According to ML-r2SCAN, Ti2Nb3Al7Ag6 (space group P2/m) has a L* of 77.7.
According to ML-r2SCAN, PbPtTm (space group P-62m) has a L* of 77.7.
At the ML-r2SCAN level, TaZrSi2Sb2 (space group P4mm) shows a L* of 75.6.
At the ML-r2SCAN+rVV10 level, ZnCs2P (space group Amm2) shows a L* of 53.7.